Within ML-r²SCAN, the (010) face of Sr2As2O7 (strontium pyroarsenate) in C2/m (from the bulk band edges) is found to have an electron affinity (EA) of 1.3 eV.
The (120) surface of Cu2CoGeSe4 in Pmn21 (from the bulk band edges) was studied in ML-HSE, where its electron affinity (EA) equals 4.4 eV.
The (10-110) face of SnSb2Te4 in R-3m (from the bulk band edges) was studied in ML-r2SCAN+rVV10, where its electron affinity (EA) equals 4.1 eV.
Within ML-HSE, the (0001) face of ordered Ca0.8Ba0.2Se in R-3m (from the bulk band edges) is found to have an electron affinity (EA) of 1.7 eV.
Within ML-HSE, the (100) face of CsBiP2O7 in Pmc21 (from the bulk band edges) is found to have an electron affinity (EA) of 2.1 eV.
Within ML-HSE, the (001) surface of NiAsO3 in C2/m (from the bulk band edges) is found to have an electron affinity (EA) of 3.2 eV.
Within ML-r2SCAN+U, the (001) face of SnFeO(PO4) in P-1 (from the bulk band edges) is found to have an electron affinity (EA) of 3.6 eV.
The (101) face of Ba2AgPoO6 in I4/m (from the bulk band edges) was studied in ML-r²SCAN, where its electron affinity (EA) equals 4.5 eV.
The (110) face of triclinic rubidium niobate (from the bulk band edges) was studied in ML-HSE, where its electron affinity (EA) equals 0.8 eV.
The (01-1) face of CaCrO3 in P-1 (from the bulk band edges) was studied in ML-r2SCAN+U, where its electron affinity (EA) equals 4.5 eV.
Within ML-r²SCAN, the (110) face of AgHg2GaS4 in I-4 (from the bulk band edges) is found to have an electron affinity (EA) of 5.4 eV.
The (10-11) surface of BaNbTcO7 in R-3 (from the bulk band edges) was studied in ML-HSE, where its electron affinity (EA) equals 4.7 eV.
Within ML-r²SCAN, the (01-12) surface of SrSeF6 in R-3m (from the bulk band edges) is found to have an electron affinity (EA) of 2.9 eV.
Within ML-HSE, the (10-1) face of Sr2BeGeO in P21/m (from the bulk band edges) is found to have an electron affinity (EA) of 2.1 eV.
Within ML-HSE, the (110) face of Ge7Te25 in P1 (from the bulk band edges) is found to have an electron affinity (EA) of 4.3 eV.
The (111) face of SnS2 (tin disulfide) in Fdd2 (from the bulk band edges) was studied in ML-r2SCAN+rVV10, where its electron affinity (EA) equals 4.3 eV.
The (100) face of LiAgBi4P2Se4 in P21/c (from the bulk band edges) was studied in ML-r2SCAN+rVV10, where its electron affinity (EA) equals 4.2 eV.
The (011) face of SrSc2O4 (strontium scandate) in Pmmn (from the bulk band edges) was studied in ML-HSE, where its electron affinity (EA) equals 0.6 eV.
The (100) face of GaInTeO6 in P42nm (from the bulk band edges) was studied in ML-HSE, where its electron affinity (EA) equals 6.5 eV.
The (110) face of ordered CaSe0.5S0.5 in P4/mmm (from the bulk band edges) was studied in ML-HSE, where its electron affinity (EA) equals 2.2 eV.
Within ML-HSE, the (001) surface of Cd(SeH)F in P212121 (from the bulk band edges) is found to have an electron affinity (EA) of 4.0 eV.
The (130) face of Sr3La6CdGa2O16 in Cmcm (from the bulk band edges) was studied in ML-r²SCAN, where its electron affinity (EA) equals 0.9 eV.
Within ML-r²SCAN, the (110) surface of Cu2HgTiTe4 in P-42m (from the bulk band edges) is found to have an electron affinity (EA) of 4.0 eV.
The (100) face of C24H34N4O6 in P-4 (from the bulk band edges) was studied in ML-HSE, where its electron affinity (EA) equals 1.9 eV.